Estimates, from a fitted model

ML-estimated band gap [eV]
CdCs2Ge2Se6: 2.21
CeMn0.9Ni0.1AsO: 0.63
NaAg0.1Li0.9As2S4: 2.03
tetragonal Cu2ZnSn0.6Si0.4S4 (I-4, tetragonal): 1.88
SnK2P2: 1.63
Sr2Ni0.65Cu0.35TeO6: 2.95
Sb2Pb3O6: 2.68
cubic Pb2SeO (Fm-3m, cubic): 0.67
Zn0.56In0.44CuSe2: 1.18
CsS2Y: 3.89
SrCoCuCl2O8: 2.82
Bi0.8Ru0.2PbBrO2: 2.01
tetragonal In0.25Ga0.75AgS2 (I-42d, tetragonal): 2.45
Sb0.97Ce0.03SeBr: 1.82
Ga0.89In0.11S: 2.47
La2Ge2Se5.6O1.4: 2.03